Surrogate-model predictions

With ML-predicted DFT (r2SCAN), we obtain for Ta migration by the interstitial mechanism in Si2N2O (Cmc21) (orthorhombic, charge +3) a migration barrier of 1.26 eV.
With ML-predicted DFT (r2SCAN), we obtain for Pd diffusing interstitially in rhombohedral AlLaO₃ (R3̄c, No. 167) (singly positive) a migration barrier of 1.73 eV.
Calculations on Ti-vacancy-assisted migration of Ti-site P in hcp Ti (P6₃/mmc, No. 194) with estimated DFT (r2SCAN) yield a migration barrier of 1.22 eV.
With ML-hybrid DFT (HSE06), we obtain for Ag migration by the interstitial mechanism in HfO2 (Pca21) (polar orthorhombic, charge -1) a migration barrier of 1.21 eV.
Calculations on O-vacancy-assisted migration of O-site Te in rock-salt MgO (Fm3̄m, No. 225) (singly positive) with ML-estimated DFT (r2SCAN) yield a migration barrier of 4.39 eV.
With ML-estimated DFT (r2SCAN), we obtain for Cu diffusing interstitially in bulk 2H-WSe₂ (P6₃/mmc, No. 194) (singly positive) a migration barrier of 0.63 eV.
With ML-predicted DFT (r2SCAN), we obtain for Re migration by the interstitial mechanism in Al2O3 (R-3c) (corundum, charge +2) a migration barrier of 3.4 eV.
With estimated DFT (r2SCAN), we obtain for Co diffusing interstitially in ordered crystalline ZnGaInO₄ (P2/m, No. 10) (net charge 0) a migration barrier of 0.39 eV.
With ML-DFT (r2SCAN), we obtain for Co diffusing interstitially in rhombohedral TaLiO₃ (R3c, No. 161) (triply positive) a migration barrier of 2.26 eV.
Calculations on Zn-vacancy-assisted migration of Zn-site Ta in zinc-blende ZnTe (F4̄3m, No. 216) (net charge 0) with estimated hybrid DFT (HSE06) yield a migration barrier of 1.64 eV.
With estimated hybrid DFT (HSE06), we obtain for Ga-vacancy-assisted migration of Ga-site C in zinc-blende GaSb (F4̄3m, No. 216) (net charge 0) a migration barrier of 2.37 eV.
Calculations on Cr diffusing interstitially in tetragonal SnO (P4/nmm, No. 129) (doubly positive) with ML-hybrid DFT (HSE06) yield a migration barrier of 0.82 eV.
Calculations on Hf diffusing interstitially in zinc-blende BAs (F4̄3m, No. 216) (singly positive) with estimated DFT (r2SCAN) yield a migration barrier of 2.98 eV.
With ML-estimated DFT (r2SCAN), we obtain for Se migration by the vacancy mechanism in Sc2O3 (Ia-3) (bixbyite, on O's site, paired with a vacancy of O, charge 0) a migration barrier of 3.13 eV.
With ML-DFT (r2SCAN), we obtain for La migration by the interstitial mechanism in ZrSiO4 (I41/amd) (zircon-type, charge +3) a migration barrier of 1.59 eV.
Calculations on W diffusing interstitially in cuprite Cu₂O (Pn3̄m, No. 224) (net charge 0) with surrogate DFT (r2SCAN) yield a migration barrier of 0.85 eV.